# Properties predicted by machine learning for materials that may not exist

- In$_{0.25}$Al$_{0.75}$N–Mg$_{0.25}$Cd$_{0.0625}$Zn$_{0.6875}$O heterointerface (substrate: GaN(10$\bar{1}$0)): ML-HSE06 + SOC estimated E$_{g}$(Mg$_{0.25}$Cd$_{0.0625}$Zn$_{0.6875}$O) 2.99 eV
- InAs$_{0.6875}$P$_{0.3125}$–AlAs$_{0.375}$Sb$_{0.625}$ heterointerface (substrate: InP(001)): ML-HSE06 + SOC estimated E$_{g}$(AlAs$_{0.375}$Sb$_{0.625}$) 1.40 eV
- Al$_{0.25}$Ga$_{0.75}$N–In$_{0.1875}$Al$_{0.375}$Ga$_{0.4375}$N heterointerface (substrate: Al$_{0.1875}$Ga$_{0.8125}$N(0001)): ML-HSE06 + SOC estimated E$_{g}$(In$_{0.1875}$Al$_{0.375}$Ga$_{0.4375}$N) 3.18 eV
- ZnTe–Zn$_{0.75}$Mg$_{0.25}$S$_{0.125}$Te$_{0.875}$ heterointerface (substrate: GaSb(001)): ML-HSE06 + SOC estimated E$_{g}$(Zn$_{0.75}$Mg$_{0.25}$S$_{0.125}$Te$_{0.875}$) 2.02 eV
- In$_{0.9375}$Al$_{0.0625}$P–In$_{0.8125}$Ga$_{0.1875}$As heterointerface (substrate: InAs(001)): ML-HSE06 + SOC estimated E$_{g}$(In$_{0.8125}$Ga$_{0.1875}$As) 0.289 eV
- MgSe–In$_{0.9375}$Al$_{0.0625}$As$_{0.3125}$P$_{0.6875}$ heterointerface (substrate: In$_{0.0625}$Ga$_{0.9375}$As(001)): ML-HSE06 + SOC estimated E$_{g}$(In$_{0.9375}$Al$_{0.0625}$As$_{0.3125}$P$_{0.6875}$) 1.20 eV
- InP0.5Sb0.5/In0.75Al0.25As0.75Sb0.25 on GaSb(001): ML-HSE06 + SOC estimated E$_{g}$(In$_{0.75}$Al$_{0.25}$As$_{0.75}$Sb$_{0.25}$) 0.519 eV
- CdS0.375Se0.5625Te0.0625/In0.4375Al0.5625As0.4375Sb0.5625 on Zn0.125Cd0.875Se(001): ML-HSE06 + SOC estimated E$_{g}$(In$_{0.4375}$Al$_{0.5625}$As$_{0.4375}$Sb$_{0.5625}$) 1.14 eV